Estimates from a network trained on simulations (not calculations)

When the Ni(001)–BaF2(111) (fluorite type) interface is calculated with ML-r2SCAN+rVV10 with HSE06 band edges, the Ec − EF at the interface is 3.23 eV.

We ran ML-r2SCAN+rVV10 with HSE06 band edges on the TiAl(101)–GaN(10−10) (wurtzite type) interface and found that its Ec − EF at the interface is 0.93 eV.

We ran ML-r2SCAN+rVV10 with HSE06 band edges on the Tl(0001)–BaWO4(101) (scheelite type) interface and found that its Ec − EF at the interface is 2.37 eV.

When the W(110)–AlF3(01−12) (rhombohedral trifluoride type) interface is calculated with ML-r2SCAN+rVV10 with HSE06 band edges, the Ec − EF at the interface is 2.74 eV.

When the Ga(010)–Si3N4(10−10) (β-silicon nitride structure) interface is calculated with ML-r2SCAN+rVV10 with HSE06 band edges, the Ec − EF at the interface is 3.30 eV.

We ran ML-r2SCAN+rVV10 with HSE06 band edges on the Sn(100)–Y2Si2O7(110) (thortveitite type) interface and found that its Ec − EF at the interface is 2.50 eV.

We ran ML-r2SCAN+rVV10 with HSE06 band edges on the Al(001)–LaInO3(001) (orthorhombic perovskite type) interface and found that its Ec − EF at the interface is 0.82 eV.

We ran ML-r2SCAN+rVV10 with HSE06 band edges on the Rh(111)–SiC(11−20) (4H structure) interface and found that its Ec − EF at the interface is 1.76 eV.

When the Zn(0001)–In2O3(0001) (corundum structure) interface is calculated with ML-r2SCAN+rVV10 with HSE06 band edges, the Ec − EF at the interface is -0.38 eV.

When the Pb(111)–YOF(0001) (rhombohedral oxyfluoride type) interface is calculated with ML-r2SCAN+rVV10 with HSE06 band edges, the Ec − EF at the interface is 2.81 eV.

When the Al(111)–SrHfO3(001) (orthorhombic perovskite type) interface is calculated with ML-r2SCAN+rVV10 with HSE06 band edges, the Ec − EF at the interface is 1.36 eV.

When the Ca(001)–Sc2O3(110) (bixbyite type) interface is calculated with ML-r2SCAN+rVV10 with HSE06 band edges, the Ec − EF at the interface is 1.00 eV.